Machine-learning estimates, not calculations

film of KrF₂ (112) on AgLaOS (102) by estimated r2SCAN+rVV10 -> separation work 1.11 J/m^2
film of hexagonal MoS₂ (0001) on LaLuO₃ (100) by estimated r2SCAN+rVV10 -> separation work 0.46 J/m^2
Cmcm ScGe(111) on P63/mmc Zr(0001) by estimated r2SCAN+rVV10 -> separation work 2.81 J/m^2
Fd-3m Bi2Sn2O7(110) on F-43m GaSb(110) by estimated r2SCAN+rVV10 -> separation work 0.6 J/m^2
film of TiSi₂ (010) (Cmcm) on Tm (0001) by estimated r2SCAN+rVV10 -> separation work 3.7 J/m^2
Pm-3m FeNi3(111) on Im-3m K(111) by estimated r2SCAN+rVV10 -> separation work 1.23 J/m^2
Pm-3n V3Sb(110) on Pm-3m Sr3SnO(110) by estimated r2SCAN+rVV10 -> separation work 1.82 J/m^2
film of HfMo₂ (110) on Ho (101̄0) by estimated r2SCAN+rVV10 -> separation work 3.64 J/m^2
P21/c LaTaO4(100) on Cmc21 BaZnF4(110) by estimated r2SCAN+rVV10 -> separation work 1.49 J/m^2
film of PtSe₂ (0001) on orthorhombic BiVO₄ (001) by estimated r2SCAN+rVV10 (remark: this method failed a lab check: work of separation) -> separation work 0.32 J/m^2
Re(0001) on Pd-ended PdCoO2(0001) (delafossite structure) by estimated r2SCAN+rVV10 (remark: this method has passed no lab check, and failed one on pairs that react) -> ideal work of separation (W_sep) 5.58 J/m^2
C2/m NbTe2(20-1) on P-6m2 MoP(10-10) by estimated r2SCAN+rVV10 -> separation work 0.62 J/m^2
film of SrMg (100) on Tc (0001) by estimated r2SCAN+rVV10 -> separation work 2.43 J/m^2
film of CoSi₂ (111) on CeO₂ (110) by estimated r2SCAN+rVV10 (remark: this method failed a lab check: work of separation) -> separation work 1.35 J/m^2
film of TiRe (110) on InOF (101) by estimated r2SCAN+rVV10 (remark: this method failed a lab check: work of separation) -> separation work 2.74 J/m^2
film of YAg (100) on LaCu₂ (0001) by estimated r2SCAN+rVV10 -> separation work 3.07 J/m^2
film of YbIn (100) on ZrCoBi (100) by estimated r2SCAN+rVV10 (remark: this method failed a lab check: work of separation) -> separation work 2.06 J/m^2
film of YGe (010) on PrPt₂ (110) by estimated r2SCAN+rVV10 -> separation work 2.92 J/m^2
film of ThNi₂ (101̄0) on PtIn₂ (111) by estimated r2SCAN+rVV10 -> separation work 2.75 J/m^2
film of TaIr₃ (100) on InGaAs₂ (001) [zincblende (100)] by estimated r2SCAN+rVV10 (remark: this method failed a lab check: work of separation) -> separation work 3.22 J/m^2
film of FePt (100) on Tl₂PtCl₆ (100) by estimated r2SCAN+rVV10 (remark: this method failed a lab check: work of separation) -> separation work 0.81 J/m^2
film of Rh (100) on LaGa₂ (0001) by estimated r2SCAN+rVV10 -> separation work 4.21 J/m^2
P42/mnm RuO2(100) on P4/mbm Mo3B2(201) by estimated r2SCAN+rVV10 -> separation work 3.88 J/m^2
P-3m1 Ce2N2Se(01-11) on R-3m TlBiS2(10-11) by estimated r2SCAN+rVV10 -> separation work 0.7 J/m^2